{"formula": "W3Pd2Re3", "sg": "Immm", "xc": "ML-r2SCAN", "absorptive part ε2 of the complex permittivity for 633 nm light": 34.5}
{"formula": "In6RuTaMg2", "sg": "R-3m", "xc": "ML-r2SCAN", "absorptive part ε2 of the complex permittivity for 633 nm light": 20.9}